Rough figures, taken from calculations and perturbed at random.

The Eb for neutral pair from neutral constituents (positive = bound) for oxygen incorporated on the phosphorus sublattice neighboring magnesium incorporated on the indium sublattice in ZB indium phosphide, according to approximate HSE06, is 1.8 eV.
For the E_seg (from bulk Ge) for As_Ge or As_Si at the Si0.5Ge0.5/Ge(001) heterointerface (1.55×10¹⁴ per cm²) (remark: the alloy is an ordered stand-in), the approximate r²SCAN value is -0.18 eV.
At the approximate r²SCAN level, the vacancy formation energy E_f for the nickel–vacancy pair moving on the rhodium sublattice in Rh (rhodium metal) (Fm-3m, fcc) is about 1.84 eV.
The approximate HSE06 result for the Eb for neutral pair from neutral constituents (positive = bound) of the oxygen self-interstitial neighboring phosphorus incorporated on the silicon sublattice in α-quartz silica (P3221) is 3.80 eV.
The value we adopt for the approximate r2SCAN+rVV10 with HSE06 band edges barrier height for electrons going from the bottom layer to the top layer of a bilayer with InSe on top of WS2 is -0.3 eV.
Entry for Cu Σ27(115) with O_i at site 2 and S_Cu at the loose GB site: approximate r²SCAN segregation energy normalised per defect = 0.1 eV.
The approximate r²SCAN value of the Eb for Se_{As}• + V_{As}′ -> (Se_{As}–V_{As})× (positive = bound) for Se on As's site next to a vacancy of As in zinc-blende GaAs (F-43m) (remark: the host may rearrange around Se_As–v_As(0); Se_As–v_As can rearrange into a lower defect; v_As can rearrange into a lower defect) is 0.73 eV.
